Surrogate-model predictions

m-HfO2, N_O-Be_i pair by estimated HSE06 (remark: shallow levels aren't counted) => transition level above valence band (+6/+5) 0.99 eV